According to ML-r²SCAN, rhombohedral B2 In2 O12 Zr3 [R-3, rhombohedral] has a bulk modulus B<sub>0</sub> of 194 GPa.